Estimates only: a machine-learned model predicted what each named method would give, and no value below is a calculation or measurement. Some random noise has been added.

This section concerns Al at a site normally held by Ge where PtIn2 meets Ge(001) (remark: an idealized interface), whose solute segregation energy (energy with the dopant at its preferred interface site less that with it in the semiconductor) in surrogate r2SCAN is -1.37 eV.
The surrogate HSE06 functional places the pair stabilization energy (energy saved by combining two neutral defects into a neutral complex) for the nearest-neighbour configuration of interstitial vanadium and Ga substituting for Si in SiGe, ordered as zinc blende (the real alloy is random) at 1.50 eV.
Surrogate r2SCAN puts the film-substrate work of separation (including relaxation, with the impurity remaining on the surface where it is more stable) for Ta(110) on HfO2(001) (baddeleyite structure) with 1.1e15 atoms/cm² of B where the two meet (remark: not checked against measurements) at 1.1 J/m².
The surrogate r2SCAN prediction for the dopant segregation energy (best interface site relative to the semiconductor interior, negative if the interface is preferred) of Sb at a site normally held by Si at the buried interface of Cd (hcp)-covered Si(110) (remark: an idealized interface) is about -1.3 eV.
Next is the Sr5Ge3/Ge(110) interface with the S_i defect (remark: an idealized interface), where surrogate r2SCAN puts the segregation energy (negative when the best interface site is more stable than a site inside the semiconductor) at -4.3 eV.
For reference, the surrogate HSE06 pairing energy (isolated neutral defects minus neutral pair, positive if bound) for substitutional Ta on the Ga site with a single W interstitial as its nearest neighbour in wurtzite GaN is 0.9 eV.
For a system consisting of the Cr(110)-on-Pb-ended tetragonal perovskite-type PbTiO3(100) interface carrying 1.0e15 atoms/cm² of H (remark: not checked against measurements), the surrogate r2SCAN interfacial work of separation is 0.45 J/m².
